Machine-learning estimates for possibly hypothetical materials (not calculations):

Crystal  Symmetry  System  Functional  Remark  Result
bilayer of SnSeS  -  -  ML-r2SCAN+rVV10  this method failed a lab check  reversible work of separation per unit interface area 0.25 J/m^2
rhombohedral Hf6InN  R-3, no. 148  -  ML-r²SCAN  -  B0 127 GPa
orthorhombic Y7Cr6Fe18Pt6(212) surface  Pmmm, no. 47  -  ML-RPBE  -  adsorption energy of atomic nitrogen at the GGA-RPBE level -1.7 eV
a-Si–Ta–La–O–N (17.5 at.% Si, 14.1 at.% Ta, 2.8 at.% La, 47.9 at.% O and 17.7 at.% N)  -  -  ML-r²SCAN  a learned potential made the glass  formation energy per atom -2.4 eV atom⁻¹
TiVZnFe  P4mm  -  ML-r²SCAN  -  bare plasma frequency ωpl 3.1 eV
a-W–Si–O–N (23.4 at.% W, 10 at.% Si, 19.3 at.% O and 47.3 at.% N)  -  -  ML-r2SCAN+rVV10  a learned potential made the glass  Young's modulus of elasticity 147 GPa
orthorhombic HfZnP  Pnma, no. 62  -  ML-r2SCAN+rVV10  -  enthalpy of formation -0.8 eV atom⁻¹
monoclinic Tb5O4(SO3)2Cl3  C2/m, no. 12  vacancy-mediated Cl self-diffusion, ion charge: -1, path: the easiest  ML-HSE06 on a learned potential's paths  -  activation energy for migration 0.8 eV